In place of calculations or measurements, all entries below give a machine-learned model's estimate of what the named method would yield. Some random noise has been added.

The interface segregation energy (referenced to the dopant inside the semiconductor, negative if the best interface site attracts it) obtained with estimated r2SCAN for the Pt interstitial at the Nb/Ge(100) interface (remark: an idealized interface) is -2.6 eV.
Note that the estimated r2SCAN interface segregation energy (lowest-energy interface site minus semiconductor bulk site) for HfSi on Ge(110) with the Sb_Ge substitutional defect at the interface (remark: an idealized interface) is -0.9 eV.
Within estimated r2SCAN, the energy of segregation (dopant at the optimal interface site minus dopant in the semiconductor) for the Cl_i defect at the interface that Ge(100) forms with Au (remark: an idealized interface) comes to -2.16 eV.
With the estimated r2SCAN functional, the bulk-to-interface segregation energy for the Nb_i defect at the Si(100) face beneath a layer of a-Zr0.6Tm0.4O1.54N0.17 (remark: an idealized interface; a learned potential made the glass) works out to -8.41 eV.
In the case of a single Pd interstitial at the interface of Si(111) with an overlayer of Ti2Ga3 (relaxed from COD 1522704) (remark: an idealized interface), the dopant segregation energy from estimated r2SCAN is -2.34 eV.
Property: best-site segregation energy (interface minus semiconductor interior); system: the B-on-Si substitution at the interface of SiGe(110) with an overlayer of Re (remark: an idealized interface); estimated r2SCAN value: -0.6 eV.
If you need the minimum segregation energy (interface minus semiconductor interior, at the most favourable site) for Li at an interstitial site at the buried interface of CoSi2-covered Si(111) (remark: an idealized interface), estimated r2SCAN gives -0.2 eV.
